# Properties predicted by machine learning

[ML-r²SCAN] NiPd3Sb4 (space group I4/mmm): dielectric loss factor ε″ at 633 nm wavelength = 17.1
[ML-r²SCAN] Sr2Rh7Sn (space group P-4m2): dielectric loss factor ε″ at 633 nm wavelength = 21.4
[ML-r²SCAN] BaScAl4Si2 (space group Fmmm): dielectric loss factor ε″ at 633 nm wavelength = 25.6
[ML-r²SCAN] ordered Nb1.5Ta1.5Pd (space group R32): dielectric loss factor ε″ at 633 nm wavelength = 36.0
[ML-r²SCAN] Pr2CoGa8 (space group P4/mmm): dielectric loss factor ε″ at 633 nm wavelength = 31.3
[ML-r²SCAN] SrSc8Al3Pt4O (space group P4mm): dielectric loss factor ε″ at 633 nm wavelength = 16.1
[ML-r²SCAN] Ca3Mg7Zn4 (space group C2/m): dielectric loss factor ε″ at 633 nm wavelength = 10.3
[ML-r²SCAN] La3Be4Si2 (space group C2/m): dielectric loss factor ε″ at 633 nm wavelength = 16.0
[ML-r²SCAN] ZrTe2As3 (space group C2/m): dielectric loss factor ε″ at 633 nm wavelength = 16.5
[ML-r²SCAN] Ca3Y5InPt5Cl3 (space group P3m1): dielectric loss factor ε″ at 633 nm wavelength = 9.0
[ML-r²SCAN] Ti4SN (space group P-6): dielectric loss factor ε″ at 633 nm wavelength = 24.8
[ML-r2SCAN+rVV10] Hf8Bi5Sb2As3Rh2 (space group P4/mmm): dielectric loss factor ε″ at 633 nm wavelength = 19.1
[ML-r²SCAN] HfCoGa2 (space group P21/m): dielectric loss factor ε″ at 633 nm wavelength = 21.0
[ML-r²SCAN] Ba4Cu3Si5 (space group R3): dielectric loss factor ε″ at 633 nm wavelength = 13.8
[ML-r²SCAN] BaZn2Bi2 (space group I4/mmm): dielectric loss factor ε″ at 633 nm wavelength = 20.8
[ML-r²SCAN] Ba3Au2Be4 (space group C2/m): dielectric loss factor ε″ at 633 nm wavelength = 10.6